Estimates for ideal, clean interfaces

P63/mmc Cr2AlC(10-10) on Fm-3m Xe(100) was studied in estimated r²SCAN+rVV10 (remark: this method failed a lab check: work of separation), where its W_sep equals 0.2 J/m².
Within estimated r²SCAN+rVV10, Fm-3m neodymium monosulfide (100) covered by Fd-3m ZrW2(100) is found to have a W_sep of 2.18 J/m².